{"formula": "Hg3ZnS4", "sg": "P-43m", "case": "Fe on Zn's site", "xc": "ML-r2SCAN+rVV10 with HSE06 band edges", "remark": "further charges may be stable", "E(+1/0) - E_VBM [eV]": 0.79}
{"formula": "Cd2GeSiP4", "sg": "I-4", "case": "N on Ge's site", "xc": "ML-r2SCAN with HSE06 band edges", "remark": "further charges may be stable", "E(+1/0) - E_VBM [eV]": 0.90}
{"formula": "BiAsO3", "sg": "P2/c, #13", "case": "Cl replacing O (Cl_O)", "xc": "ML-HSE06", "remark": "further charges may be stable", "E(+1/0) - E_VBM [eV]": 2.66}
{"formula": "Sr2MgB2O6", "sg": "C2/m, #12", "case": "B self-interstitial (B_i)", "xc": "ML-r2SCAN with HSE06 band edges", "remark": "further charges may be stable", "E(+1/0) - E_VBM [eV]": 4.30}